## trigonal KTl3Se2O8 in P-3m1
ML-r2SCAN results
estimated E_gap: 3.86 eV

## Ba2Ni2Zn in P-3m1
ML-r2SCAN+rVV10 results
estimated E_gap: 0.00 eV

## hexagonal ZnKCsTe2 in P63mc
ML-r2SCAN+rVV10 results
estimated E_gap: 1.77 eV

## orthorhombic Al2Ba10B3C5 in Imm2
ML-r2SCAN results
estimated E_gap: 0.00 eV